Approximate values from a learned model for possibly hypothetical materials (not first-principles results).

## RbLaSnS4 (space group P21/m), interstitial La
ML-HSE results
remark: further charges may be stable
transition level above valence band (+1/0): 2.64 eV

## ZnIn<sub>3</sub>Sn (space group P2<sub>1</sub>/c, monoclinic)
ML-r²SCAN results
plasma frequency: 5.77 eV

## a-Fe<sub>0.84</sub>Ta<sub>0.05</sub>Si<sub>0.04</sub>B<sub>0.07</sub>
ML-r²SCAN results
remark: a learned potential made the glass; the modulus is about 15% above a fully relaxed glass's
Young's modulus: 152 GPa

## Ag<sub>2</sub>ZnOsO<sub>4</sub> (space group P312, trigonal)
ML-HSE results
predicted band gap: 1.22 eV